# Estimates from a network trained on simulations for known or invented materials

ML-r²SCAN+U run on CuNiCo2S6 (P-1) finished: log moment slope with log volume = 1.93